ML estimates for real and hypothetical materials (not first-principles results).

ML-DFT-r2SCAN run on Mo2VC2 (C2/c) finished: interband contribution to ε_2 at 0.5 eV = 75
ML-DFT-r2SCAN run on SrAu2GaSn (P4/nmm) finished: interband contribution to ε_2 at 0.5 eV = 59
ML-DFT-r2SCAN run on LaNiZn11 (#141) finished: interband contribution to ε_2 at 0.5 eV = 108
ML-DFT-r2SCAN run on LaPdGa6 (#12) finished: interband contribution to ε_2 at 0.5 eV = 71
ML-DFT-r2SCAN run on AuPd2Al (#194) finished: interband contribution to ε_2 at 0.5 eV = 48
ML-DFT-r2SCAN run on Mg6Al3NiPd2 (#123) finished: interband contribution to ε_2 at 0.5 eV = 77
ML-DFT-r2SCAN run on MgZrIn (#38) finished: interband contribution to ε_2 at 0.5 eV = 40.8
ML-DFT-r2SCAN run on Sr4Mg3Ga (#123) finished: interband contribution to ε_2 at 0.5 eV = 70
ML-DFT-r2SCAN run on Ti4ZnC2Sn (P-6m2) finished: interband contribution to ε_2 at 0.5 eV = 53
ML-DFT-r2SCAN run on Cr3Sn6Pd7Au2 (#7) finished: interband contribution to ε_2 at 0.5 eV = 88
ML-r2SCAN+rVV10 run on La2SiAs (#63) finished: interband contribution to ε_2 at 0.5 eV = 18.9
ML-DFT-r2SCAN run on SrAgIrSn2 (#129) finished: interband contribution to ε_2 at 0.5 eV = 56
ML-DFT-r2SCAN run on TaCu2SiRu7 (#119) finished: interband contribution to ε_2 at 0.5 eV = 106
ML-DFT-r2SCAN run on SrCa2Sn2Ge2 (#71) finished: interband contribution to ε_2 at 0.5 eV = 20.7
ML-DFT-r2SCAN run on Ca2HfPt7B3 (#119) finished: interband contribution to ε_2 at 0.5 eV = 36.2
ML-DFT-r2SCAN run on Zr2SnAl3 (#166) finished: interband contribution to ε_2 at 0.5 eV = 52
ML-r2SCAN+rVV10 run on KY6SbTe4Se3 (#25) finished: interband contribution to ε_2 at 0.5 eV = 18.5
ML-DFT-r2SCAN run on KNa3CuC2 (#156) finished: interband contribution to ε_2 at 0.5 eV = 14.9
ML-r2SCAN+rVV10 run on AsPtSe4 (Cm) finished: interband contribution to ε_2 at 0.5 eV = 13.2
ML-DFT-r2SCAN run on Sr2Pt3Zn (#69) finished: interband contribution to ε_2 at 0.5 eV = 32.3
ML-DFT-r2SCAN run on CaAl6Fe6Cu2Si2 (Immm) finished: interband contribution to ε_2 at 0.5 eV = 67
ML-DFT-r2SCAN run on TaMnSi2 (Cmcm) finished: interband contribution to ε_2 at 0.5 eV = 58
ML-DFT-r2SCAN run on V3Ru2RhAl3 (#138) finished: interband contribution to ε_2 at 0.5 eV = 33.5
ML-DFT-r2SCAN run on Sc3SbP2 (Pnma) finished: interband contribution to ε_2 at 0.5 eV = 9.9
ML-DFT-r2SCAN run on ScCa2Rh4 (#139) finished: interband contribution to ε_2 at 0.5 eV = 58
ML-DFT-r2SCAN run on Ti2VC2 (#15) finished: interband contribution to ε_2 at 0.5 eV = 46
ML-DFT-r2SCAN run on Ni3As4 (C2/m) finished: interband contribution to ε_2 at 0.5 eV = 60
ML-DFT-r2SCAN run on Mg7Al11Cu8Hg7Ir2 (#6) finished: interband contribution to ε_2 at 0.5 eV = 104
ML-DFT-r2SCAN run on V2NbC3 (Pnma) finished: interband contribution to ε_2 at 0.5 eV = 70
ML-DFT-r2SCAN run on LuNiO2 (#166) finished: interband contribution to ε_2 at 0.5 eV = 5.2
ML-DFT-r2SCAN run on Ta4Co3Hg2Pt3 (#191) finished: interband contribution to ε_2 at 0.5 eV = 54
ML-DFT-r2SCAN run on Sc2TaAl6 (#191) finished: interband contribution to ε_2 at 0.5 eV = 31.3